Wherever a method is named below, the value is a machine-learned estimate of what it would give, not a calculation or measurement. Some random noise has been added.

Question: For the Al(111)/TiSi-terminated Ti5Si3(0001) stack with S impurities at 1.3e15 cm⁻² between the layers (remark: this method has passed no lab check, and failed one on pairs that react), what is the interfacial work of separation (both surfaces relaxed, impurity retained by the one that binds it more strongly) in surrogate r2SCAN+rVV10? Answer: 2.21 J/m^2.
For reference, the surrogate r2SCAN relaxed separation energy per unit area for Pb(111)/baddeleyite-structured ZrO2(-111) with Al at an areal density of 7.5 nm^-2 between film and substrate (remark: not checked against measurements) is about 0.8 J/m^2.
Surrogate r2SCAN | Mg occupying one Si site at the interface of Si(100) with an overlayer of Nb3Sn (remark: an idealized interface) | dopant segregation energy (positive if the dopant prefers the semiconductor interior to every interface site) | -2.6 eV
Modelling a Sn dopant on a Ge site paired with a W interstitial in zinc-blende Si0.5Ge0.5 (ordered alloy) with surrogate HSE06, one finds that the E_bind for neutral pair from neutral constituents (> 0 is attractive) is 0.08 eV.
Q: What is the surrogate r2SCAN+rVV10 relaxed separation work for a layer of Pd(001) on a substrate of baddeleyite-structured HfO2(111) with N at a dose of 9.2e14 cm^-2 sandwiched between them (remark: this method failed a lab check: a work of adhesion's change between two substrates)? A: 0.42 J/m^2.
The surrogate HSE06 value of the pair binding energy (positive means attraction) for neutral pair from neutral constituents for the complex formed by an As atom occupying a Si lattice site and an interstitial Au atom in alpha-quartz silicon dioxide (P3₂21, #154) is about 4.2 eV.
We consider Cu on Zr's site next to Sc on Zr's site in ZrSiO4 (I41/amd), for which the surrogate HSE06 association energy for neutral pair from neutral constituents (energy cost of separating the pair) is 0.36 eV.
The surrogate HSE06 data give the association energy (positive means attraction) for neutral pair from neutral constituents for Cr on Si's site next to Sb on Si's site in diamond cubic Si (Fd-3m) as 1.6 eV.
System: Mo_Si–Ag_Si in 3C-carborundum; functional: surrogate HSE06; pairing energy for neutral defects (energy released on pairing): 0.82 eV.
Our surrogate HSE06 estimate of the association energy (positive = bound) for neutral pair from neutral constituents for Fe on Al's site next to N on O's site in α-Al2O3 (R-3c) is about 0.74 eV.
The surrogate r2SCAN+rVV10 prediction for the work of separation (relaxed, with the impurity staying on whichever surface gives the lower energy) of Sn(100)/baddeleyite-structured HfO2(001) with 9.5e14 atoms/cm² of Zr between film and substrate (remark: this method failed a lab check: a work of adhesion's change between two substrates) is 2.6 J/m^2.
With the surrogate r2SCAN functional, the film-substrate work of separation (including relaxation, with the impurity remaining on the surface where it is more stable) for Ag(001) on V2C(110) with a sheet density of 1.4e15 Si atoms per cm² where the two meet (remark: not checked against measurements) works out to about 1.7 J/m^2.
